Values estimated by a neural network for known or invented materials (not first-principles results)

Sr2PtO4 [Cmce]
functional: ML-HSE06
estimated lowest direct energy gap with spin–orbit effects: 1.63 eV

K2Rb2CeMo6PbO24 [R-3m]
functional: ML-HSE06
estimated lowest direct energy gap with spin–orbit effects: 3.68 eV

Ba3MgO4 [Pmc21]
functional: ML-GW (G0W0@r2SCAN)
estimated lowest direct energy gap with spin–orbit effects: 4.77 eV

Fr2LiTaS4 [Fddd]
functional: ML-HSE06
estimated lowest direct energy gap with spin–orbit effects: 3.75 eV

Lu3Ga5HfO14 [P321]
functional: ML-HSE06
estimated lowest direct energy gap with spin–orbit effects: 5.23 eV

Nb3InP2O14 [P63]
functional: ML-HSE06
estimated lowest direct energy gap with spin–orbit effects: 4.62 eV

HgCd2Te3 [Cc]
functional: ML-HSE06
estimated lowest direct energy gap with spin–orbit effects: 0.72 eV

Na9Li9Ga2SbAs7 [I-42d]
functional: ML-GW (G0W0@r2SCAN)
estimated lowest direct energy gap with spin–orbit effects: 1.78 eV

PtPTe [Pbcn]
functional: ML-HSE06
estimated lowest direct energy gap with spin–orbit effects: 1.65 eV

Li2HgGeSe4 [P2]
functional: ML-HSE06
estimated lowest direct energy gap with spin–orbit effects: 2.11 eV

BaCu2Sn6Te5O10 [P-1]
functional: ML-r²SCAN
estimated lowest direct energy gap with spin–orbit effects: 0.52 eV

ZnGa2Te4 [I-42m]
functional: ML-HSE06
estimated lowest direct energy gap with spin–orbit effects: 1.12 eV

Rb5AtCl4 [I4/m]
functional: ML-r2SCAN+rVV10
estimated lowest direct energy gap with spin–orbit effects: 3.52 eV

Ba4PbPt4O11 [P-1]
functional: ML-r²SCAN
estimated lowest direct energy gap with spin–orbit effects: 0.92 eV

AgGeCO3 [C2/m]
functional: ML-r²SCAN
estimated lowest direct energy gap with spin–orbit effects: 2.13 eV

TeI [C2/m]
functional: ML-r2SCAN+rVV10
estimated lowest direct energy gap with spin–orbit effects: 1.01 eV

Ca3AgSbO6 [R-3c]
functional: ML-HSE06
estimated lowest direct energy gap with spin–orbit effects: 3.82 eV

SrWS4 [P2/c]
functional: ML-HSE06
estimated lowest direct energy gap with spin–orbit effects: 2.30 eV

Zr3Pd3Sb4 [I-43d]
functional: ML-HSE06
estimated lowest direct energy gap with spin–orbit effects: 1.00 eV

Rb2K3TlCl6 [C2/m]
functional: ML-HSE06
estimated lowest direct energy gap with spin–orbit effects: 4.94 eV

Cs2BaTa2O7 [I4/mmm]
functional: ML-HSE06
estimated lowest direct energy gap with spin–orbit effects: 3.88 eV

ScNbO4 [P2/c]
functional: ML-HSE06
estimated lowest direct energy gap with spin–orbit effects: 5.23 eV

Rb6ClBr5 [C2/m]
functional: ML-r2SCAN+rVV10
estimated lowest direct energy gap with spin–orbit effects: 4.82 eV

LaScH2Br4 [R3m]
functional: ML-r2SCAN+rVV10
estimated lowest direct energy gap with spin–orbit effects: 3.18 eV

HgGaCl3 [P21]
functional: ML-r2SCAN+rVV10
estimated lowest direct energy gap with spin–orbit effects: 3.18 eV

Ga3AsTeSe2 [C2/c]
functional: ML-HSE06
estimated lowest direct energy gap with spin–orbit effects: 1.19 eV

Hg3TeCl4 [P213]
functional: ML-HSE06
estimated lowest direct energy gap with spin–orbit effects: 3.31 eV

Na2AgMoCl6 [P-31c]
functional: ML-r2SCAN+rVV10
estimated lowest direct energy gap with spin–orbit effects: 2.77 eV

Ca5La6AlSbO18 [P21/c]
functional: ML-GW (G0W0@r2SCAN)
estimated lowest direct energy gap with spin–orbit effects: 6.10 eV

Ba2O(SO4) [Ibam]
functional: ML-HSE06
estimated lowest direct energy gap with spin–orbit effects: 4.56 eV

TiGa4Si3C7 [C2/c]
functional: ML-r²SCAN
estimated lowest direct energy gap with spin–orbit effects: 0.96 eV

C12H28Cl12Cu6N4Pb [R-3]
functional: ML-HSE06
estimated lowest direct energy gap with spin–orbit effects: 3.73 eV